Calculated results with some random noise added

monoclinic HfO2, W-vacancy pair (WHf–VHf)
functional: approximate HSE06
remark: the host may rearrange around W_Hf–v_Hf(0); W_Hf–v_Hf can rearrange into a lower defect; the host may rearrange around v_Hf(0)
complex binding energy (neutral pair from neutral constituents, energy released on pairing): 3.12 eV

4H-SiC (space group P6_3mc), C-P pair (CSi–PSi)
functional: approximate HSE06
complex binding energy (C_{Si} (q = 0) + P_{Si} (q = +1) ⇌ (C_{Si}-P_{Si}) (q = +1), energy released on pairing): -0.05 eV